## V (Im-3m), dilute Sb solute
ML-r2SCAN results
enthalpy of solution from the pure element: -0.88 eV

## amorphous Mo97Co3 at 3.399 g/cm³
ML-r2SCAN+rVV10 results
remark: a learned potential made the glass
formation energy relative to the pure elements: 0.53 eV atom⁻¹

## rhombohedral CuCo3Pd2Se8 (R3m)
ML-r2SCAN results
shear modulus μ: 30.5 GPa

## amorphous ZnO-SnO2-Ga2O3-In2O3 (molar ratio 57:35.5:4.8:2.7)
ML-r2SCAN+rVV10 results
remark: a learned potential made the glass
formation energy relative to the pure elements: -1.69 eV atom⁻¹

## Fe(110)/PtS2 monolayer junction
ML-r2SCAN+rVV10 with HSE06 band edges results
remark: this method failed a lab check
n-SBH: 1.30 eV

## monoclinic Cu8Ga7AsO16 (C2/m)
ML-r2SCAN results
remark: without LO-TO splitting
maximum zone-center phonon frequency (no LO-TO splitting): 722 cm^-1

## orthorhombic Th6In3Se3S7 (Cmcm)
ML-r2SCAN results
r2SCAN plasma frequency: 2.25 eV

## LaBi(100) (Fm-3m)/Fe2B(211) (I4/mcm) stack
ML-r2SCAN+rVV10 results
remark: this method failed a lab check
W_sep: 1.90 J m⁻²